* GaPt<sub>7</sub> (space group No. 225): ML-r2SCAN meta-GGA interband contribution to ε<sub>2</sub> at 5 eV 5.69
* Mg<sub>12</sub>Mn<sub>4</sub>Cd<sub>3</sub>Si<sub>2</sub> (space group No. 1): ML-r2SCAN meta-GGA interband contribution to ε<sub>2</sub> at 5 eV 3.32
* YRhAl (space group P-62m): ML-r2SCAN meta-GGA interband contribution to ε<sub>2</sub> at 5 eV 6.51
* La<sub>2</sub>Si<sub>15</sub>Ag<sub>2</sub> (space group No. 174): ML-r2SCAN meta-GGA interband contribution to ε<sub>2</sub> at 5 eV 10.4
* Ca<sub>2</sub>Zr<sub>3</sub>Zn<sub>8</sub>Pd<sub>2</sub>Au<sub>3</sub> (space group No. 8): ML-r2SCAN meta-GGA interband contribution to ε<sub>2</sub> at 5 eV 7.34
* Ti6NiPt (space group I4/mmm): ML-r2SCAN meta-GGA interband contribution to ε<sub>2</sub> at 5 eV 8.30
* Ba<sub>2</sub>AsRh<sub>4</sub>Ge<sub>3</sub> (space group No. 115): ML-r2SCAN meta-GGA interband contribution to ε<sub>2</sub> at 5 eV 6.24
* Mg4ZnGa3 (space group P4/mmm): ML-r2SCAN meta-GGA interband contribution to ε<sub>2</sub> at 5 eV 2.00